Machine-learning estimates, not calculations

LaLuO$_3$(100) (Pnma) covered by Fe$_3$O$_4$(110) (Fd-3m)
functional: surrogate r2SCAN+rVV10
remark: this method failed a lab check: work of separation
ideal work of separation (W$_{sep}$): 2.5 J/m^2

SiO$_2$(101) (P4$_1$2$_1$2) covered by CoAl(100) (Pm-3m)
functional: surrogate r2SCAN+rVV10
remark: this method failed a lab check: work of separation
ideal work of separation (W$_{sep}$): 2.8 J/m^2